Al2SiAu2 (I4/mmm, No. 139) possesses an ML-estimated lattice constant a of 3.520 angstroms.
-- ML-estimated a-axis lattice constant of Na2HAg3Sn6N6 [P-31m, No. 162] is 5.61 ångströms